Surrogate-model predictions

compound, method, remark, interfacial work of separation [J/m2]
Im-3m Ta(100) on P4/mmm BaNb4O6(001), ML-estimated r²SCAN+rVV10, -, 2.45
Pm-3m NbO(100)/Pa-3 PdAs2(100) junction, ML-estimated r²SCAN+rVV10, -, 3.18
Fm-3m TaN(100)/P6/mmm SrAg5(10-10) junction, ML-estimated r²SCAN+rVV10, -, 1.48
Fm-3m Cu(111) on Cmcm Zr3AlN(021), ML-estimated r²SCAN+rVV10, -, 3.54
Pm-3m VRh3(100)/Pm-3m Ti3InN(100) junction, ML-estimated r²SCAN+rVV10, -, 4.64
I41md NbP(101) on I4/mmm Tb2O2Te(103), ML-estimated r²SCAN+rVV10, this method failed a lab check: work of separation, 1.34
R-3c Ni3C(01-12)/P6_3/mmc Ti2GaN(0001) junction, ML-estimated r²SCAN+rVV10, -, 5.19
P6_3/mmc Zn(0001)/R-3m Bi3Se4(0001) junction, ML-estimated r²SCAN+rVV10, -, 0.41
Al(111) on ZnAl2O4(001) (spinel structure), ML-estimated r²SCAN+rVV10, this method failed a lab check: a work of adhesion's change between two substrates, 0.96
Pm-3m ScPt(111)/I4_1/a BaMoO4(001) junction, ML-estimated r²SCAN+rVV10, this method failed a lab check: work of separation, 1.36
P-31c Ti3O(10-10)/Pm-3m PrHg(100) junction, ML-estimated r²SCAN+rVV10, -, 2.5
Fm-3m Pt(100)/Cmcm YGe(001) junction, ML-estimated r²SCAN+rVV10, -, 4.11
Pnma FeB(110)/C2/m HgCdO2(010) junction, ML-estimated r²SCAN+rVV10, this method failed a lab check: work of separation, 2.17
Im-3m Ir3Ge7(100)/Pnma TiB(001) junction, ML-estimated r²SCAN+rVV10, -, 3.62
Pmmn Cu3Al(001)/P4/mmm TiAl(101) junction, ML-estimated r²SCAN+rVV10, -, 3.4
Fm-3m PbSe(110) on Pnnm In4Te3(010), ML-estimated r²SCAN+rVV10, -, 0.45
I-42d SiO2(110) on P2/c ScNbO4(010), ML-estimated r²SCAN+rVV10, -, 2.57
P6/mmm YCu5(0001)/P2_13 FeSi(110) junction, ML-estimated r²SCAN+rVV10, this method failed a lab check: work of separation, 3.43
Fm-3m HfN(100)/Pnma PdGe(101) junction, ML-estimated r²SCAN+rVV10, -, 2.35
Fm-3m LiF(100)/Cmc2_1 Bi2GeO5(110) junction, ML-estimated r²SCAN+rVV10, -, 0.53
C2/m NbTe2(20-1)/R-3 ZnPdF6(01-12) junction, ML-estimated r²SCAN+rVV10, this method failed a lab check: work of separation, 0.53
P4/mmm Ba2Nb5O9(001)/F-43m CdSe(110) junction, ML-estimated r²SCAN+rVV10, this method failed a lab check: work of separation, 0.78
Pm-3m SrMnO3(110)/Fm-3m CdF2(110) junction, ML-estimated r²SCAN+rVV10, -, 1.41
F-43m ZnSe(111)A/P-3m1 SrZn2P2(0001) junction, ML-estimated r²SCAN+rVV10, -, 0.88